ML estimates for materials that may not exist

When ordered BaMg0.25Zn0.75 in P4/mmm, tetragonal is calculated with ML-r2SCAN, the real relative permittivity (n² − k²) at 633 nm is -4.4.